ML estimates (not calculations).

compound	space group	theory	remark	result
tetragonal Hf2Ti4Al3C3	#99	ML-r²SCAN	-	formation energy from the elements -0.7 eV/atom
orthorhombic Sr3CdBr8	#21	ML-r2SCAN+rVV10	-	valence-band hole effective mass 3 mₑ
(11-23) rhombohedral Ba2MgAu surface	#160	ML-RPBE	-	adsorption energy of atomic nitrogen at the GGA-RPBE level -0.7 eV
Ru3Zr on amorphous SiO2	-	ML-r²SCAN	a learned potential made the glass; this method failed a lab check	Φm,eff 4.1 eV